1. largely disordered La<sub>3</sub>Sc/amorphous ZrO<sub>2</sub> gate stack: ML-r2SCAN (remark: a learned potential made the glass) unrelaxed work of adhesion 4.48 J/m2
2. TiPd<sub>2</sub>TlO<sub>5</sub> [Pmma]: ML-HSE06 estimated band gap 0.07 eV
3. Al0.1875Ga0.8125Sb/In0.3125Al0.6875As on InP(001): ML-HSE06+SOC (remark: this method failed a lab check) VBM of Al<sub>0.1875</sub>Ga<sub>0.8125</sub>Sb relative to In<sub>0.3125</sub>Al<sub>0.6875</sub>As 1.10 eV
4. amorphous silicon strontium tantalum oxide (Sr/(Si+Sr+Ta) = 0.32, Ta/(Si+Sr+Ta) = 0.14): ML-r2SCAN (remark: a learned potential made the glass) formation energy -3.08 eV/atom
5. crystalline Tc/amorphous HfO<sub>2</sub> gate stack: ML-r2SCAN (remark: a learned potential made the glass; this method failed a lab check) effective work function 4.27 eV
6. two-layer Bi<sub>2</sub>Se<sub>3</sub>: ML-r²SCAN+rVV10 (remark: this method failed a lab check) work of adhesion (W<sub>ad</sub>) 0.287 J/m2
7. amorphous Te-Al-Se-Sb (33 at.% Al, 13 at.% Se and 3 at.% Sb, balance Te): ML-r2SCAN (remark: a learned potential made the glass) static dielectric constant ε<sub>0</sub> 13.3
8. Ag<sub>4</sub>SiO<sub>4</sub>(110) (P4<sub>2</sub>/n) on a BaTiO<sub>3</sub>(210) (P4mm) substrate: ML-r²SCAN+rVV10 with HSE06 band edges VBM of Ag<sub>4</sub>SiO<sub>4</sub> relative to BaTiO<sub>3</sub> 0.59 eV
9. Hf<sub>3</sub>CeO<sub>8</sub> [P-1], Y atom occupying a Ce lattice site, in the growth environment that most promotes this defect: ML-r²SCAN with HSE06 band edges (remark: further charges may be stable) defect formation energy E^f for a mid-gap Fermi level 0.02 eV
10. Be3Ti on amorphous SiO2: ML-r2SCAN (remark: a learned potential made the glass) unrelaxed work of adhesion 2.53 J/m2
11. HgKSb(0001) surface [P6<sub>3</sub>/mmc]: ML-r²SCAN+rVV10 specific surface energy 0.40 J/m2
12. two-layer PtI<sub>4</sub>: ML-r²SCAN+rVV10 (remark: this method failed a lab check) work of adhesion (W<sub>ad</sub>) 0.267 J/m2
13. Na2MgCd2Pt [Amm2]: ML-r2SCAN bulk elastic modulus 39.5 GPa
14. strontium pyroborate [P-1]: ML-r2SCAN static relative permittivity 7.3
15. CaRhGa2 [P21212]: ML-r2SCAN elastic shear modulus 36.8 GPa
16. Na<sub>2</sub>CoSe<sub>2</sub>O<sub>8</sub> [P-1]: ML-r²SCAN+U hole mass 10.5 m₀
17. CdZnSn2O6 [C2/c]: ML-r2SCAN hole mass 2.86 m₀
18. Ba3O2Cl2 [C2/m]: ML-r²SCAN+rVV10 electron band mass 0.64 m₀
19. MgCl<sub>2</sub>(0001) (P-3m1)/LaScO<sub>3</sub>(001) (Pnma) interface, fit 2: ML-r²SCAN+rVV10 (remark: this method failed a lab check) ideal work of separation (W<sub>sep</sub>) 0.24 J/m2
20. GaAgBa<sub>3</sub> [C2/m]: ML-r2SCAN elastic shear modulus 7.7 GPa
21. Zr<sub>3</sub>Si<sub>2</sub>/InGaAs<sub>2</sub>(001): ML-r²SCAN with HSE06 band edges (remark: this method failed a lab check) barrier height Φ<sub>Bn</sub> -0.08 eV
22. PtSi(011)/In(101) interface: ML-r²SCAN+rVV10 (remark: this method failed a lab check) separation work 1.62 J/m2
23. Fm-3m Co2MnSi(110) on Pnma GdGaO3(001): ML-r²SCAN+rVV10 with HSE06 band edges (remark: this method failed a lab check; 4f levels left out) barrier height Φ<sub>Bn</sub> 2.29 eV
24. Rh<sub>12</sub>Zn<sub>4</sub>ScY<sub>3</sub>Ba<sub>12</sub> [P4/mmm]: ML-r2SCAN plasma frequency 2.23 eV
25. amorphous germanium tin indium oxide (Sn/(Ge+Sn+In) = 0.31, In/(Ge+Sn+In) = 0.26): ML-r²SCAN+rVV10 (remark: a learned potential made the glass) elastic modulus (E) 96 GPa
26. CdHgTe<sub>2</sub> [P3m1], Th atom occupying a Hg lattice site: ML-HSE06 (remark: further charges may be stable) donor level (1+/0) above E<sub>v</sub> 0.60 eV
27. SrZnOS [Cmcm]: ML-r2SCAN elastic shear modulus 41.1 GPa
28. single-layer SnSe<sub>2</sub> in contact with PdBi<sub>2</sub>: ML-r²SCAN+rVV10 with HSE06 band edges (remark: this method failed a lab check) barrier height Φ<sub>Bn</sub> 0.08 eV
29. calcium scandate [Cmcm], N atom occupying an O lattice site: ML-HSE06 (remark: further charges may be stable) donor level (1+/0) above E<sub>v</sub> 0.95 eV
30. hafnon (hafnium silicate), Al atom occupying a Si lattice site: ML-PBE0 (remark: further charges may be stable) donor level (1+/0) above E<sub>v</sub> 0.32 eV
31. Cs8KRb7ZnAu7 [Cm]: ML-r²SCAN+rVV10 bulk elastic modulus 8.9 GPa
32. amorphous Se-Te-Ti-S (37 at.% Te, 21 at.% Ti and 3 at.% S, balance Se): ML-r²SCAN+rVV10 (remark: a learned potential made the glass) formation energy -0.47 eV/atom